Machine-learning estimates for known or invented materials (not simulated directly):

With ML-r²SCAN, we obtain for ErCu4Ti (F-43m) a hydrostatic bulk modulus of 125 GPa.

With ML-r²SCAN, we obtain for Sm2Mg2AgAu (P63mc) a hydrostatic bulk modulus of 60 GPa.

With ML-r²SCAN, we obtain for CaAg2(TeO3)2 (C2/m) a hydrostatic bulk modulus of 37 GPa.

With ML-r²SCAN, we obtain for CaRh6B4 (P-6m2) a hydrostatic bulk modulus of 225 GPa.

Calculations on V2CuSb3 (P-4m2) with ML-r²SCAN yield a hydrostatic bulk modulus of 103 GPa.

Calculations on Sc7Zn6Co6O10F7 (C2/m) with ML-r2SCAN+U yield a hydrostatic bulk modulus of 101 GPa.

With ML-r²SCAN, we obtain for Ge3(PO4)F3 (R3) a hydrostatic bulk modulus of 11 GPa.

Calculations on MnCrSi4 (Cmce) with ML-r²SCAN yield a hydrostatic bulk modulus of 192 GPa.

With ML-r²SCAN, we obtain for SrZrAs2 (R-3m) a hydrostatic bulk modulus of 72 GPa.

Calculations on Ca2NiCu3 (R-3m) with ML-r²SCAN yield a hydrostatic bulk modulus of 81 GPa.

With ML-r²SCAN, we obtain for ordered Sr0.75Ca0.25Au (P4/mmm) a hydrostatic bulk modulus of 47 GPa.

Calculations on Tm3Nb (Pm-3n) with ML-r²SCAN yield a hydrostatic bulk modulus of 60 GPa.